YZn<sub>2</sub> (Aem2, #39) | ML-DFT (r2SCAN) | largest gap in the vibrational density of states (VDOS): 0 cm⁻¹
BaMgScAgSe<sub>4</sub> (P2<sub>1</sub>/m, #11) | ML-r2SCAN+rVV10 and r2SCAN | effective LO phonon energy ħω_LO: 25.5 meV
Ti4CuCO2 (P-6m2) | ML-DFT (r2SCAN) | visible transmittance T<sub>vis</sub> at a film thickness of 10 nm: 26.6 %
ScTaO<sub>4</sub> (P2/c, #13) | ML-r2SCAN shifted to the HSE06 gap | constringence: 38.9
S<sub>2</sub>AuCu<sub>3</sub> (R-3m, #166) | ML-DFT (r2SCAN) | transverse sound velocity: 1.28 km/s
Sc<sub>2</sub>SeO<sub>6</sub>(100) surface (P4<sub>2</sub>/mnm, #136), from the bulk band edges | ML-DFT (r2SCAN) | E<sub>vac</sub> − E<sub>CBM</sub>: 5.87 eV
Zr<sub>7</sub>U<sub>2</sub>WSe<sub>16</sub> (P-1, #2) | ML-r2SCAN+rVV10 | interband part of Im ε(ω) at a photon energy of 0.75 eV: 11.9
Mg<sub>2</sub>NpCrNi (Pnma, #62) | ML-DFT (r2SCAN) | interband part of Im ε(ω) at a photon energy of 1 eV: 37.8
LiY<sub>4</sub>Cu<sub>2</sub>AgO<sub>8</sub> (P2/c, #13), calculated at 300 K | ML-DFT (r2SCAN) | ρc_v: 2.39 MJ/(m³ K)
La<sub>2</sub>PbCl (R-3m, #166) | ML-DFT (r2SCAN) | stiffness matrix element C<sub>12</sub>: 29 GPa
Cu<sub>2</sub>AuSi (Pnma, #62) | ML-DFT (r2SCAN) | best-axis ρλ: 12.3 ×10⁻¹⁶ Ω m²
Ga<sub>3</sub>Al<sub>4</sub> (Ia-3d, #230), neutral Ga-site vacancy (V<sub>Ga</sub>), Ga-rich | ML-DFT (r2SCAN) | formation energy of the unrelaxed defect: 0.498 eV
NaSr2Nb2N5 (I-42d) | ML-DFT (r2SCAN) | stiffness matrix element C<sub>12</sub>: 68 GPa
Ba<sub>2</sub>Cr<sub>2</sub>TeSO<sub>12</sub> (R-3m, #166) | ML-DFT (r2SCAN) | vibrational Helmholtz free energy at 600 K: -31 meV atom⁻¹
Ca<sub>4</sub>Zn<sub>2</sub>Sn<sub>3</sub>Sb<sub>3</sub>Au<sub>8</sub> (P1, #1) | ML-DFT (r2SCAN) | interband part of Im ε(ω) at a photon energy of 0.75 eV: 34.8
Gd2NS6 (P212121) | ML-r2SCAN shifted to the HSE06 gap | refractive index at 589 nm for light polarized along c: 2.80